# Properties predicted by machine learning for materials that may not exist (not first-principles results)

fcc aluminum(110)/monoclinic Cu2SiS3(010) was studied in ML-r²SCAN+rVV10 with HSE06 band edges (remark: this method failed a lab check), where its n-type SBH equals 1.5 eV.
cubic scandium trialuminide (110)/cubic strontium titanate (110) was studied in ML-r²SCAN+rVV10 with HSE06 band edges (remark: this method failed a lab check), where its n-type SBH equals 0.1 eV.
Within ML-r²SCAN+rVV10 with HSE06 band edges, bcc niobium(110)/orthorhombic Bi2GeO5(110) (remark: this method failed a lab check) is found to have an n-type SBH of 0.5 eV.
Within ML-r²SCAN+rVV10 with HSE06 band edges, monoclinic zirconium tritelluride (001)/β-Mg2V2O7(001) (remark: this method failed a lab check) is found to have an n-type SBH of 1.1 eV.
fcc copper(110)/cubic dysprosium oxide (110) was studied in ML-r²SCAN+rVV10 with HSE06 band edges (remark: this method failed a lab check; 4f levels left out), where its n-type SBH equals 1.8 eV.
rhombohedral bismuth(01-12)/rhombohedral germanium telluride (11-20) was studied in ML-r²SCAN+rVV10 with HSE06 band edges (remark: this method failed a lab check), where its n-type SBH equals 0.5 eV.
cubic titanium nitride (100)/perovskite SrBiO3(010), coincidence cell 2 was studied in ML-r²SCAN+rVV10 with HSE06 band edges (remark: this method failed a lab check), where its n-type SBH equals 0.1 eV.
L12 trinickel silicide (111)/tetragonal iron(II) fluoride (101) was studied in ML-r²SCAN+rVV10 with HSE06 band edges (remark: this method failed a lab check), where its n-type SBH equals 2.3 eV.
rhombohedral Pd20Te7(01-12)/silica(001) (P4_32_12) was studied in ML-r²SCAN+rVV10 with HSE06 band edges (remark: this method failed a lab check), where its n-type SBH equals 3.9 eV.
cubic titanium carbide (100)/rocksaline MgMoN2(10-10), coincidence cell 2 was studied in ML-r²SCAN+rVV10 with HSE06 band edges (remark: this method failed a lab check), where its n-type SBH equals 1.4 eV.
δ-NbN(100)/orthorhombic V2MoO8(010) was studied in ML-r²SCAN+rVV10 with HSE06 band edges (remark: this method failed a lab check), where its n-type SBH equals -0.1 eV.
Within ML-r²SCAN+rVV10 with HSE06 band edges, hexagonal magnesium(10-11)/cubic aluminum phosphide (100) (remark: this method failed a lab check) is found to have an n-type SBH of 0.6 eV.
Within ML-r²SCAN+rVV10 with HSE06 band edges, tetragonal indium bismuthide (102)/orthorhombic Rb2PtS2(011) (remark: this method failed a lab check) is found to have an n-type SBH of 1.4 eV.
tetragonal SrGa4(112)/cubic scandium fluoride (110) was studied in ML-r²SCAN+rVV10 with HSE06 band edges (remark: this method failed a lab check), where its n-type SBH equals 1.6 eV.
hexagonal LaZn5(0001)/cubic zinc sulfide (110) was studied in ML-r²SCAN+rVV10 with HSE06 band edges (remark: this method failed a lab check), where its n-type SBH equals 1.3 eV.
Within ML-r²SCAN+rVV10 with HSE06 band edges, C49 zirconium disilicide (010)/rhombohedral AgScO2(0001) (remark: this method failed a lab check) is found to have an n-type SBH of 2.0 eV.
bcc potassium(110)/orthorhombic germanium monosulfide (100) was studied in ML-r²SCAN+rVV10 with HSE06 band edges (remark: this method failed a lab check), where its n-type SBH equals 0.2 eV.
Within ML-r²SCAN+rVV10 with HSE06 band edges, delafossite PtCoO2(0001)/cubic copper tantalum selenide (110) (remark: this method failed a lab check) is found to have an n-type SBH of 1.0 eV.
Within ML-r²SCAN+rVV10 with HSE06 band edges, B20 PdGa(100)/cubic Ca3SnO(110) (remark: this method failed a lab check) is found to have an n-type SBH of 0.7 eV.
Within ML-r²SCAN+rVV10 with HSE06 band edges, hexagonal niobium gallium carbide (0001)/cubic beryllium sulfide (110) (remark: this method failed a lab check) is found to have an n-type SBH of 1.2 eV.
monoclinic hafnium tritelluride (001)/cubic silicon(111) was studied in ML-r²SCAN+rVV10 with HSE06 band edges (remark: this method failed a lab check), where its n-type SBH equals 0.5 eV.
Within ML-r²SCAN+rVV10 with HSE06 band edges, cubic hafnium nitride (100)/cubic lanthanum oxide (110) (remark: this method failed a lab check) is found to have an n-type SBH of 0.5 eV.
Within ML-r²SCAN+rVV10 with HSE06 band edges, bcc niobium(110)/monoclinic aluminum niobate (110) (remark: this method failed a lab check) is found to have an n-type SBH of 0.7 eV.
Within ML-r²SCAN+rVV10 with HSE06 band edges, tetragonal pentamolybdenum trisilicide (100)/orthorhombic Y3GaO6(110) (remark: this method failed a lab check) is found to have an n-type SBH of 1.6 eV.
Within ML-r²SCAN+rVV10 with HSE06 band edges, cubic rhodium silicide (100)/iron mononitride (100) (F-43m) (remark: this method failed a lab check) is found to have an n-type SBH of 0.8 eV.
Within ML-r²SCAN+rVV10 with HSE06 band edges, CsCl-type TbZn(110)/tetragonal potassium azide (001) (remark: this method failed a lab check; 4f levels left out) is found to have an n-type SBH of 2.0 eV.
Within ML-r²SCAN+rVV10 with HSE06 band edges, P42/mnm CrO2(100) on Fm-3m MgO(100), fit 2 (remark: this method failed a lab check) is found to have an n-type SBH of 5.3 eV.
tetragonal molybdenum disilicide (101)/titanium dioxide (112) (I4_1/amd) was studied in ML-r²SCAN+rVV10 with HSE06 band edges (remark: this method failed a lab check), where its n-type SBH equals 0.2 eV.
Within ML-r²SCAN+rVV10 with HSE06 band edges, cubic cobalt aluminide (100)/rock-salt magnesium oxide (100), coincidence cell 2 (remark: this method failed a lab check) is found to have an n-type SBH of 2.7 eV.
Within ML-r²SCAN+rVV10 with HSE06 band edges, orthorhombic Hf3AlN(021)/tetragonal InGaAs2(100) [zincblende (110)] (remark: this method failed a lab check) is found to have an n-type SBH of 0.0 eV.
Within ML-r²SCAN+rVV10 with HSE06 band edges, L12 CuAu3(110)/hexagonal Ba4Ta2O9(0001) (remark: this method failed a lab check) is found to have an n-type SBH of 3.0 eV.
Within ML-r²SCAN+rVV10 with HSE06 band edges, tetragonal MnGa(001)/tetragonal Sr3Ti2O7(001), coincidence cell 2 (remark: this method failed a lab check) is found to have an n-type SBH of 0.2 eV.